ML-r2SCAN+rVV10 gives orthorhombic BiCuS2(001) on orthorhombic Si2N2O(100) (remark: this method failed a lab check) a work of separation of 1.62 J/m². ML-r2SCAN with HSE06 band edges gives AlGaN2(0001) contacted by Mo2N (remark: this method failed a lab check) an electron barrier of 1.81 eV. ML-DD-RSH-CAM gives interstitial Sr in Sr3CaGe2 [Ibam] (remark: further charges may be stable) a transition level above valence band (+1/0) of 0.72 eV. ML-r2SCAN+rVV10 gives I4/mmm VNi3(101) on P-3m1 TiSe2(0001) (remark: this method failed a lab check) a work of separation of 2.32 J/m². ML-r2SCAN+D3 predicts that a-Ga0.06Ge0.32Si0.06Te0.56 (remark: a learned potential made the glass) has a formation energy of 0.01 eV/atom. ML-r2SCAN+rVV10 with HSE06 band edges predicts that trigonal La2O2S(0001) covered by tetragonal Ba2Nb5O9(001) (remark: this method failed a lab check) has an electron barrier of 1.16 eV. an ML model of the study of adsorption in HSE06 (starting from r2SCAN's structures) predicts that the (0001) surface plane of rhombohedral Ag1 Cl6 Cu1 Re1 [No. 148] has an adsorption energy of H by HSE06 of 0.60 eV. ML-r2SCAN+rVV10 predicts that cubic ZnAl2S4(111) on orthorhombic CaSO4(001) (remark: this method failed a lab check) has a work of separation of 0.72 J/m². ML-DFT-r2SCAN predicts that the (001) surface plane of orthorhombic F3 La1 [No. 62] has an ionization potential of 8.54 eV. ML-r2SCAN+rVV10 predicts that double-layer TaCoSe4 (remark: this method failed a lab check) has a work of separation of 0.345 J/m². ML-DFT-HSE06 predicts that a substitutional iodine impurity at the tellurium site (I_Te) in trigonal Ca1 O6 Te1 Ti1 [No. 149] (remark: further charges may be stable) has a transition level above valence band (+1/0) of 1.93 eV. ML-DFT-r2SCAN gives the (111) surface plane of orthorhombic Cu1 Sc1 Sr1 Te3 [No. 62] a surface energy of 0.43 J/m².